Surrogate-model predictions

1. h-BN [P63/mmc], Ta on B's site next to interstitial H: ML-predicted HSE06 (remark: shallow levels aren't counted) ε(0/-1) referenced to the valence band edge 4.64 eV
2. polar orthorhombic HfO2 [Pca21], complex of a Cu interstitial and interstitial N: surrogate HSE06 (remark: shallow levels aren't counted) -2/-4 level, VBM-referenced 6.01 eV
3. wurtzite AlN, one Zn atom in place of a host Al atom with an interstitial Li atom as its nearest neighbour: ML-predicted HSE06 (remark: shallow levels aren't counted) thermodynamic +1/0 level above the valence band 0.29 eV
4. rock-salt MgO, nearest-neighbor pair of a Ni interstitial and Al on the Mg site: surrogate HSE06 (remark: shallow levels aren't counted) energy of the +2/+1 transition above the valence band top 3.59 eV
5. β-Si3N4, complex of Fe in place of one Si atom and Fe on the Si site: estimated HSE06 (remark: shallow levels aren't counted) position of the 0/-1 level above the VBM 1.14 eV
6. bulk 2H-MoS2, Li_Mo-S_Mo pair: estimated HSE06 (remark: shallow levels aren't counted) 0/-1 charge-state transition energy above the VBM 0.3 eV
7. hexagonal La2O3 [P-3m1], nearest-neighbour pair of Mg substituting for La and Mn substituting for La: surrogate HSE06 (remark: shallow levels aren't counted) -2/-3 charge-state transition energy above the VBM 4.04 eV
8. 3C-SiC, first-neighbour pair formed by N on the Si sublattice and a single Bi atom replacing Si: estimated HSE06 (remark: shallow levels aren't counted) position of the +2/+1 level above the VBM 1.45 eV
9. baddeleyite (ZrO2), Al_Zr-Ba_Zr pair: surrogate HSE06 (remark: shallow levels aren't counted) 0/-1 level, VBM-referenced 0.91 eV
10. diamond, N_C substitution next to Te at a C site: ML-HSE06 (remark: shallow levels aren't counted) (+2/+1) level measured from the valence band maximum 1.07 eV
11. α-Al2O3, interstitial H atom with one Fe atom in place of a host Al atom as its nearest neighbour: ML-estimated HSE06 (remark: shallow levels aren't counted) transition level above valence band (0/-2) 5.92 eV
12. monoclinic Ga2O3, extra, interstitial chromium atom beside zinc replacing a gallium atom: ML-estimated HSE06 (remark: shallow levels aren't counted) E(+3/+2) − E_VBM 0.29 eV